Machine-learning estimates:

We ran ML-DFT-r2SCAN on the In_Te + Te_In antisite pair in CsCl-type TeIn (charge: 0) and found that its close anti-site pair energy is 1.09 eV. When Nd vacancy (V_Nd) diffusion in BaNd₂PtO₅ (space group P4/mbm, #127) (ion charge: 2, path: the easiest) is calculated with ML-r²SCAN on a learned potential's paths, the activation energy for migration is 2.79 eV. We ran ML-r²SCAN+rVV10 on RbHg₃Cl₇ (space group C2/m, #12) and found that its predicted bandgap is 2.72 eV. We ran ML-DFT-r2SCAN on Pd₂Zn₄GaAl (space group P-6m2, #187) and found that its plasma energy is 6.42 eV. We ran ML-DFT-r2SCAN on a (110)-oriented Sr₃Cu₂O₄Cl₂ surface (space group Fdd2, #43) (from the bulk band edges) and found that its valence band maximum below the vacuum level is 4.37 eV. We ran ML-r²SCAN+rVV10 on C₅H₅In₆NaO (space group P2₁/c, #14) and found that its hole eff. mass is 1.04 mₑ. When a neutral O monovacancy (V_O) in Sc₂Pb₂O₇ (space group C2/m, #12) (at the O-rich extreme) is calculated with ML-DFT-r2SCAN, the formation energy is 1.29 eV. When the (211) surface of Ca2SnSiSb4 (space group I-4) is calculated with ML-r²SCAN+rVV10, the γ_surf is 0.50 J m-2. We ran ML-DFT-r2SCAN on the SiO₂/PtCr interface (remark: a learned potential made the glass) and found that its W_sep (unrelaxed) is 1.02 J m-2. When Mg3Cu(O2)4 (space group R-3) is calculated with ML-DFT-r2SCAN, the B_0 is 147 GPa. We ran ML-HSE06 with spin–orbit coupling on In₀.₈₁₂₅Ga₀.₁₈₇₅As/In₀.₀₆₂₅Al₀.₉₃₇₅As, (001) orientation, at the in-plane lattice constant of In₀.₂₅Ga₀.₇₅As (remark: this method failed a lab check) and found that its CBO (In₀.₀₆₂₅Al₀.₉₃₇₅As relative to In₀.₈₁₂₅Ga₀.₁₈₇₅As) is 0.79 eV. When amorphous Hf0.6Ho0.4O1.8 on GaN is calculated with ML-r²SCAN with hybrid band edges, after melting in r²SCAN (remark: this method failed a lab check; 4f levels left out), the CBO (Hf₀.₆Ho₀.₄O₁.₈ relative to GaN) is 1.75 eV. We ran ML-DFT-r2SCAN on AlGaN₂(10-10) contacted by MgEr and found that its interfacial energy is -1.23 J m-2. When Ba₂CuO₂I (space group R-3m, #166) is calculated with ML-DFT-r2SCAN, the ε_∞ (r2SCAN) is 3.76. We ran ML-r²SCAN+rVV10 on amorphous 73.9Ta₂O₅–19.8ZnO–6.3Al₂O₃ (mol%) (remark: a learned potential made the glass) and found that its density (d) is 7.26 g/cm3. We ran ML-r²SCAN+rVV10 on a-As₂₅Te₆₃Se₁₂ (remark: a learned potential made the glass) and found that its density (d) is 5.38 g/cm3.